Learned estimates of DFT results for possibly hypothetical materials:

formula	theory	rigid work of separation [J m-2]
SnS monolayer/Cr(110)	ML-r2SCAN+rVV10	4.24
WSi2N4 monolayer/VSe2	ML-r2SCAN+rVV10	0.31
α-In2Se3 monolayer (tetrahedral In down)/Pb(110)	ML-r2SCAN+rVV10	0.33
monolayer WSSe (Se side down) on Cu3Au(111)	ML-r2SCAN+rVV10	0.65
phosphorene monolayer/TaS2	ML-r2SCAN+rVV10	0.33
PtS2 monolayer/Cd(10-10)	ML-r2SCAN+rVV10	0.51
PtSe2 monolayer/Pd(100)	ML-r2SCAN+rVV10	1.79
α-In2Se3 monolayer (octahedral In down)/Ir(110)	ML-r2SCAN+rVV10	2.52
HfSe2 monolayer/Cu3Au(111)	ML-r2SCAN+rVV10	0.75
antimonene monolayer/Hf(0001)	ML-r2SCAN+rVV10	1.93
monolayer SnSe2 on Sb(01-12)	ML-r2SCAN+rVV10	0.38
PbI2 monolayer/Pt3Sn(111)	ML-r2SCAN+rVV10	0.34
antimonene monolayer/Zn(0001)	ML-r2SCAN+rVV10	0.47
SnSe2 monolayer/Zn(0001)	ML-r2SCAN+rVV10	0.65
monolayer Sb2Te3 on Ta(111)	ML-r2SCAN+rVV10	4.90
monolayer MoSi2N4 on Al(111)	ML-r2SCAN+rVV10	0.32
α-In2Se3 monolayer (tetrahedral In down)/Ga(010)	ML-r2SCAN+rVV10	0.47
ZrSe2 monolayer/TaSe2	ML-r2SCAN+rVV10	0.26
monolayer arsenene on CoSi2(111)	ML-r2SCAN+rVV10	0.79
BiOI monolayer/Ga(010)	ML-r2SCAN+rVV10	0.26
PbI2 monolayer/VS2	ML-r2SCAN+rVV10	0.21
MoS2 monolayer/RuAl(110)	ML-r2SCAN+rVV10	1.64
HfS2 monolayer/Cu(111)	ML-r2SCAN+rVV10	0.96
MoSe2 monolayer/TiTe2	ML-r2SCAN+rVV10	0.28